Neural-network predictions for known or invented materials.

## orthorhombic RaFBr (Pnma)
ML-r2SCAN+rVV10 results
ΔH_f: -3.38 eV/atom

## Sc4RhIn3 (P4/mmm)
ML-DFT-r2SCAN results
ΔH_f: -0.66 eV/atom

## monoclinic Co3Pd2Al (P2/m)
ML-DFT-r2SCAN results
ΔH_f: -0.23 eV/atom

## hexagonal Li4Hf4MgSc4Mn (P63/mmc)
ML-DFT-r2SCAN results
ΔH_f: 0.07 eV/atom

## cubic ScMnFeSi (F-43m)
ML-DFT-r2SCAN results
ΔH_f: -0.25 eV/atom

## Se7Sb5 (C2/m)
ML-DFT-r2SCAN results
ΔH_f: -0.22 eV/atom

## cubic TiFeRuAl (Ia-3)
ML-DFT-r2SCAN results
ΔH_f: -0.50 eV/atom

## tetragonal Ca6In9Pt3Au2 (P4/mmm)
ML-DFT-r2SCAN results
ΔH_f: -0.73 eV/atom

## monoclinic La4ZnS (C2/c)
ML-DFT-r2SCAN results
ΔH_f: -0.80 eV/atom

## hexagonal Mg9Nb2Cr4Ni9 (P-6m2)
ML-DFT-r2SCAN results
ΔH_f: -0.03 eV/atom

## monoclinic Sc4AlPd (P21/m)
ML-DFT-r2SCAN results
ΔH_f: -0.44 eV/atom

## tetragonal Cu4Zr7S16 (P-421m)
ML-vdW-DF3-opt2 results
ΔH_f: -1.35 eV/atom